Rough figures, taken from calculations and perturbed at random

Crystal; Space group; System; Method; Remark; Result
o-HfO₂; #29; Sr on the Hf site complexed with an O vacancy defect; approximate HSE; -; (-2/-4) defect level above the top of the valence band 5.34 eV
α-Al₂O₃; -; C on the O site complexed with Si on the Al site; approximate HSE; -; (+3/+2) defect level above the top of the valence band 2.26 eV
cubic Sc2O3; Ia-3; F on O's site next to interstitial H; approximate HSE; -; pair binding energy for neutral defects (energy cost of separating the pair) 3.32 eV
zinc-blende ZnSe; F-43m; vacancy of Zn next to a vacancy of Zn; approximate HSE; v_Zn–v_Zn can rearrange into a lower defect; pair binding energy for (Vac_Zn–Vac_Zn)⁻⁴ from Vac_Zn⁻² + Vac_Zn⁻² (energy cost of separating the pair) -1.94 eV
wurtzite GaN; #186; B on the Ga site complexed with Fe on the Ga site; approximate HSE; -; pair binding energy for (B_Ga–Fe_Ga)⁰ from B_Ga⁰ + Fe_Ga⁰ (energy cost of separating the pair) -0.06 eV
diamond cubic Si; #227; Se–vacancy pair; approximate HSE; the host may rearrange around v_Si(-2); pair binding energy for Fermi level at the conduction band minimum (energy cost of separating the pair) 2.33 eV
4H-SiC; -; C self-interstitial complexed with O at an interstitial site; approximate HSE; -; (0/-1) defect level above the top of the valence band 2.7 eV
2H-AlN; -; Ca on the Al site complexed with H at an interstitial site; approximate HSE; -; pair binding energy for neutral defects (energy cost of separating the pair) 4.46 eV